Surrogate-model predictions

We ran ML-estimated HSE06 on the +3 state of Co(Si) diffusing via V(Si) in 3C-SiC and found that its migration energy is 6.5 eV.

We ran estimated HSE06 on the Cd_Ga-Na_i complex in wurtzite GaN and found that its defect-pair binding energy for Cd_Ga(0) + Na_i(+1) → Cd_Ga–Na_i(+1) is 0.21 eV.

When a nearest-neighbor pair of a Fe_i interstitial and an oxygen atom occupying a nitrogen site in hexagonal BN is calculated with ML-estimated HSE06, the binding energy (positive if they attract) (O_N(0) + Fe_i(-1) → O_N–Fe_i(-1)) is 3.05 eV.

We ran ML-predicted HSE06 on interstitial Ru, q = +3 in CdTe (F-43m) (zinc-blende) and found that its energy barrier for diffusion (excluding formation) is 1.18 eV.

We ran ML-estimated HSE06 on a complex of Mg substituting for Hf and a Mo atom occupying a Hf site in monoclinic HfO2 (remark: shallow levels aren't counted) and found that its transition level above valence band (+2/0) is 0.87 eV.

When As on the O sublattice directly beside a vacancy left by a missing O atom in α-quartz SiO2 (P3221) is calculated with surrogate HSE06, the charge-neutral pair binding energy is 1.46 eV.

When the Sc interstitial with charge +3 in MgO (rock-salt) is calculated with ML-r2SCAN, the migration barrier is 2.4 eV.

We ran surrogate HSE06 on Sc on Y's site next to Y on O's site in cubic Y2O3 (Ia-3) and found that its binding energy associated with Sc_Y(0) + Y_O(0) → Sc_Y–Y_O(0) is 1.08 eV.

When the nearest-neighbour pair of a single S interstitial and substitutional Ti on the Mo site in 2H-MoS2 (P63/mmc) is calculated with estimated HSE06, the binding energy of the complex formed via Ti_Mo(-1) + S_i(+1) → Ti_Mo–S_i(0) is 2.03 eV.

We ran surrogate HSE06 on F on O's site next to S on O's site in alpha-quartz GeO2 (P3121) and found that its binding energy of the pair in charge state +3 is -0.71 eV.

When a nearest-neighbor pair of N on the O site and an In atom occupying a Hf site in Hf0.5Zr0.5O2 in hafnia's polar orthorhombic form, with Hf and Zr in alternate (001) planes is calculated with ML-estimated HSE06, the fixed-charge binding energy for In_Hf(-1) + N_O(+4) → In_Hf–N_O(+3) is 1.42 eV.

When Na migration by the vacancy mechanism in GaAs (F-43m) (zinc-blende, on Ga's site, paired with a vacancy of Ga, charge -5) is calculated with ML-predicted HSE06, the migration barrier is 2.17 eV.

When Mo on Al's site next to S on N's site in wurtzite AlN is calculated with ML-estimated HSE06, the binding energy (positive if they attract) (Mo_Al(+1) + S_N(+1) → Mo_Al–S_N(+2)) is -0.31 eV.

We ran ML-estimated HSE06 on H migration by the interstitial mechanism in LaAlO3 (R-3c) (rhombohedral, charge -1) and found that its migration barrier is 0.89 eV.

We ran ML-HSE06 on a single Sb atom replacing W with O substituting for S as its nearest neighbour in bulk 2H-WS2 and found that its Fermi-level-dependent binding energy at the conduction band's bottom is 0.2 eV.

We ran ML-predicted HSE06 on the Ca_La substitutional defect and Y on the La sublattice on neighbouring sites in hexagonal La2O3 and found that its charge-conserving binding energy for Ca_La(+1) + Y_La(0) → Ca_La–Y_La(+1) is 0.36 eV.

We ran estimated r2SCAN on interstitial Ta in charge state +4 in HfSiO4 (I41/amd) (zircon-type) and found that its long-range migration barrier is 0.99 eV.

We ran estimated HSE06 on the Cr_i defect adjacent to a single Nb atom replacing Ga in InGaZnO4 (P2/m) (an ordered alloy) and found that its binding energy (positive if they attract) (Nb_Ga(+2) + Cr_i(0) → Nb_Ga–Cr_i(+2)) is 0.38 eV.

We ran ML-estimated HSE06 on Li occupying one Zr site with Mg occupying one Zr site as its nearest neighbour in monoclinic ZrO2 (P21/c) and found that its binding energy of the complex formed via Li_Zr(-3) + Mg_Zr(-2) → Li_Zr–Mg_Zr(-5) is -0.88 eV.

When Ag interstitial carrying total charge 0 in θ-Al2O3 is calculated with ML-predicted r2SCAN, the rate-limiting migration barrier is 0.15 eV.

We ran estimated HSE06 on a nearest-neighbor pair of a Ga vacancy and As at a Ga site in β-Ga2O3 (remark: shallow levels aren't counted) and found that its +1/0 charge-state transition energy above the VBM is 1.35 eV.

When the Re_Sc–V_Sc complex in charge state +1 in Sc2O3 (bixbyite) is calculated with estimated r2SCAN, the migration enthalpy is 3.36 eV.

When Be substituting for In beside a Ba_In substitution in bixbyite In2O3 is calculated with surrogate HSE06, the defect-pair binding energy for Ba_In(-1) + Be_In(0) → Ba_In–Be_In(-1) is 0.91 eV.

We ran ML-predicted HSE06 on the nearest-neighbour configuration of the Ga_Ti substitutional defect and the N-on-O substitution in rutile TiO2 (P42/mnm) (remark: shallow levels aren't counted) and found that its position of the +3/-2 level above the VBM is 1.7 eV.

We ran estimated HSE06 on O on Sb's site next to interstitial Cl in zinc-blende GaSb (remark: shallow levels aren't counted) and found that its transition level above valence band (0/-2) is 0.69 eV.

When a complex of the In-on-Si substitution and substitutional Zn on the Si site at nearest-neighbour separation in diamond cubic Si (Fd-3m) is calculated with ML-estimated HSE06, the binding energy of the neutral pair is 1.47 eV.

We ran ML-estimated HSE06 on S replacing a C atom beside a Ga_C substitution in C (Fd-3m) (remark: shallow levels aren't counted) and found that its +1/0 level relative to the VBM is 3.92 eV.

We ran ML-predicted HSE06 on Ge on Sn's site next to Mg on Sn's site in rutile SnO2 (P42/mnm) and found that its energy lowering upon pairing, Ge_Sn(0) + Mg_Sn(0) → Ge_Sn–Mg_Sn(0) is 0.45 eV.

We ran ML-HSE06 on one Ga atom in place of a host Ce atom paired with one La atom in place of a host Ce atom at nearest-neighbour distance in cubic CeO2 and found that its fixed-charge binding energy (q = +1) is 1 eV.

When silver on the germanium site next to a missing silicon atom in zinc-blende SiGe (an ordered alloy) is calculated with estimated HSE06, the energy released by the reaction Ag_Ge(0) + v_Si(0) → Ag_Ge–v_Si(0) is 1.93 eV.

We ran ML-predicted HSE06 on a vacancy left by a missing In atom paired with B on the In sublattice at nearest-neighbour distance in cubic InP (F-43m) and found that its association energy for B_In(0) + v_In(0) → B_In–v_In(0) is 0.16 eV.

When the Zr_Si-H_i pair in orthorhombic Si2N2O is calculated with ML-HSE06 (remark: shallow levels aren't counted), the thermodynamic -1/-3 level above the valence band is 6.52 eV.